Machine-learning estimates, not calculations

- HfO₂ (hafnium oxide) [P2₁/c, monoclinic], I interstitial migration, monoclinic, charge state -1: ML-predicted DFT (r2SCAN) migration barrier 1.69 eV